Surrogate-model predictions for real and hypothetical materials:

ML-r2SCAN run on Hf3Y2Pt3 (P63/mcm) finished: Im ε_inter at ħω = 0.5 eV = 61
ML-r2SCAN run on ScZnSiIr (Fm-3m) finished: Im ε_inter at ħω = 0.5 eV = 3.20
ML-r2SCAN run on Ni3IrTi4 (Pm) finished: Im ε_inter at ħω = 0.5 eV = 71
ML-r2SCAN run on Mg4IrRu3 (P4/mmm) finished: Im ε_inter at ħω = 0.5 eV = 73
ML-r2SCAN run on Nb6SiIr (P21/c) finished: Im ε_inter at ħω = 0.5 eV = 106
ML-r2SCAN run on Y3Ni2Sn3 (C2/m) finished: Im ε_inter at ħω = 0.5 eV = 55
ML-r2SCAN run on ordered Mg0.5Zn4.5Al (P4/mmm) finished: Im ε_inter at ħω = 0.5 eV = 169
ML-r2SCAN run on YAg3Si2 (Imma) finished: Im ε_inter at ħω = 0.5 eV = 45.5
ML-r2SCAN run on CuPd (Pnma) finished: Im ε_inter at ħω = 0.5 eV = 42.3
ML-r2SCAN run on ZnNiSi (Pnma) finished: Im ε_inter at ħω = 0.5 eV = 52
ML-r2SCAN run on Hf3Pd2In4 (C2/m) finished: Im ε_inter at ħω = 0.5 eV = 55
ML-r2SCAN run on Ni6Zn5Si (Immm) finished: Im ε_inter at ħω = 0.5 eV = 44.8